ML-DFT (r2SCAN) gives La5Co2Pd5 [C2/m] a density of 8.0 g/cm³. ML-DFT (r2SCAN) gives PtMn3Nb2 [No. 166] (remark: probably metallic, and in good metals electrons carry most of the heat) a minimum lattice thermal conductivity of 1.1 W/(m K). ML-DFT (r2SCAN) predicts that KCaCO3F [No. 187] has a largest harvesting figure of 1.3 GPa. ML-hybrid DFT (HSE06) gives H3YB2O6 [No. 14] an estimated least direct gap of 7.3 eV. ML-r2SCAN+rVV10 gives CdLaAsTe [No. 59] a Young's modulus of 68 GPa. ML-DFT (r2SCAN) gives NiPdYGe2 [No. 119] a sunlight absorbed by an opaque piece of 43 %. ML-DFT (r2SCAN) gives GaZrCo2 [No. 225] a size of the spin polarisation at Fermi level of 0 %. ML-DFT (r2SCAN) gives ordered Sr0.25Ca0.75Zn2 [No. 212] an interband ε2 (5 eV) of 4.8. ML-r2SCAN+rVV10 predicts that PaBa2K3Te6 [No. 12] has an estimated band gap with spin-orbit coupling of 1.3 eV. ML-r2SCAN and r2SCAN+rVV10 gives ScPS4 [P-1] a highest polar longitudinal frequency of 635 cm-1. ML-hybrid DFT (HSE06) gives Te_i in ordered ZnTe0.75S0.25 [No. 215] (remark: further charges may be stable) a transition level below conduction band (+1/0) of 1.7 eV. ML-DFT (r2SCAN) gives SnPtSe [No. 29] a largest thickness coupling k2 of 0.1 %.